Task: estimate the ML-GW (G0W0@HSE06) result for tetragonal Sr$_{9}$Ge$_{5}$ (No. 123).
Answer: predicted E$_{gap}$ 0.49 eV

Task: estimate the ML-HSEsol result for Zn35OTe27Se7 (P1).
Answer: predicted E$_{gap}$ 1.64 eV

Q: What does ML-HSE give for orthorhombic TeCl$_{2}$ (tellurium(II) chloride) (No. 19)?
A: The predicted E$_{gap}$ is 2.04 eV.

Q: What does ML-HSE give for RbAlGe4S10 (P-1)?
A: The predicted E$_{gap}$ is 3.38 eV.

Task: estimate the ML-HSE result for triclinic Hf$_{2}$GeSiO$_{8}$ (No. 2).
Answer: predicted E$_{gap}$ 6.20 eV

Task: estimate the ML-G0W0 with spin-orbit coupling result for hexagonal InScO$_{3}$ (No. 185).
Answer: predicted E$_{gap}$ 4.07 eV

Task: estimate the ML-HSEsol result for monoclinic In$_{3}$Ge$_{9}$Sb$_{2}$N$_{11}$ (No. 15).
Answer: predicted E$_{gap}$ 1.18 eV

Q: What does ML-HSE give for orthorhombic In$_{4}$Ba$_{5}$Te$_{4}$O$_{7}$ (No. 44)?
A: The predicted E$_{gap}$ is 1.59 eV.

Q: What does ML-HSE give for trigonal Ag$_{3}$Nb$_{2}$Li$_{3}$Te$_{8}$ (No. 145)?
A: The predicted E$_{gap}$ is 1.70 eV.

Q: What does ML-HSE give for triclinic Be$_{5}$Sb$_{2}$Te$_{4}$ (No. 2)?
A: The predicted E$_{gap}$ is 1.41 eV.

Task: estimate the ML-HSE result for orthorhombic InAgCa$_{2}$O$_{4}$ (No. 64).
Answer: predicted E$_{gap}$ 2.43 eV

Q: What does ML-G0W0 with spin-orbit coupling give for orthorhombic NH$_{4}$LiCdBr$_{4}$ (No. 33)?
A: The predicted E$_{gap}$ is 5.62 eV.

Task: estimate the ML-G0W0 with spin-orbit coupling result for trigonal UGd$_{2}$O$_{6}$ (No. 164).
Answer: predicted E$_{gap}$ 3.39 eV

Q: What does ML-HSE give for triclinic Si$_{15}$H$_{10}$BF$_{2}$NS (No. 2)?
A: The predicted E$_{gap}$ is 2.32 eV.

Task: estimate the ML-HSE result for TiZnCr$_2$P$_2$S$_9$ (C2, no. 5).
Answer: predicted E$_{gap}$ 1.48 eV

Q: What does an ML model of an optimally tuned hybrid with spin-orbit coupling give for monoclinic Al$_{2}$Zn$_{2}$O$_{5}$ (No. 12)?
A: The predicted E$_{gap}$ is 5.71 eV.

Task: estimate the ML-HSE result for monoclinic Ce$_{2}$Cu$_{3}$O$_{6}$ (No. 12).
Answer: predicted E$_{gap}$ 1.67 eV

Q: What does ML-HSE give for orthorhombic AuLi$_{2}$AsO$_{4}$ (No. 63)?
A: The predicted E$_{gap}$ is 2.71 eV.

Task: estimate the ML-HSE result for monoclinic Sb$_{3}$Te$_{7}$ (No. 5).
Answer: predicted E$_{gap}$ 0.09 eV

Q: What does ML-HSE give for monoclinic Sc$_{3}$Te$_{4}$ (No. 12)?
A: The predicted E$_{gap}$ is 0.00 eV.

Task: estimate the ML-HSE result for triclinic NO$_{2}$W$_{2}$F$_{13}$ (No. 2).
Answer: predicted E$_{gap}$ 5.76 eV

Task: estimate the ML-HSE result for triclinic KDyI$_{3}$Cl (No. 2) (remark: 4f levels left out).
Answer: predicted E$_{gap}$ 4.06 eV

Task: estimate the ML-HSE result for rhombohedral Y$_{3}$U$_{2}$P$_{2}$Te$_{4}$ (No. 166).
Answer: predicted E$_{gap}$ 0.00 eV

Task: estimate the ML-G0W0 with spin-orbit coupling result for tetragonal AgGdSe$_{2}$ (No. 109).
Answer: predicted E$_{gap}$ 1.56 eV